Predictions of a model fitted to DFT for materials that may not exist.

Formula  Symmetry  System  Method  Remark  Result
Ba2ZnIn3Sc4  P-4m2  -  ML-r²SCAN  -  plasma energy ħω_p 1.88 eV
amorphous Si27Sb5S63Te5  -  -  an ML model of a learned potential  -  mass density ρm 2.09 g cm⁻³
Pnma CaMnO3(010) on F-43m CdS(110)  -  -  ML-r2SCAN+rVV10 with HSE06 band edges  -  VBO (CaMnO3 − CdS) -1.20 eV
RbGd2Se6  Immm  -  ML-r²SCAN  -  heat of formation -1.48 eV/atom
a-Al-Y-Si-O-N (cation ratio Al:Y:Si = 38:32:30, N/(N+O) = 0.36)  -  -  ML-r2SCAN+rVV10  a learned potential made the glass  Young's modulus 137 GPa
Ru  Im-3m  dilute Sc solute  ML-r²SCAN  -  enthalpy of dissolution of the solute from its elemental form -0.89 eV
Ba5Ta2O9(O2)  C2/c  (11-1) surface, from the bulk band edges  ML-HSE  -  VBM depth below vacuum 4.28 eV
K7CuTa8O24  P4mm  -  ML-r²SCAN  -  electron effective mass 0.50 m_e
Ni3Sn4/AlN(10-10)  -  -  ML-r2SCAN with HSE06 band edges  this method failed a lab check  Ec − EF at the interface 2.87 eV
Cu10Te4S13  Cm  H interstitial defect  ML-HSE  further charges may be stable  trap level Et − Ev (1+/0) 0.88 eV
V4GaAsN2  P-6m2  -  ML-r²SCAN  -  heat of formation -0.85 eV/atom
Nb2W6Fe (10-12) surface  P-3m1  -  ML-r²SCAN  -  E_vac − EF 4.37 eV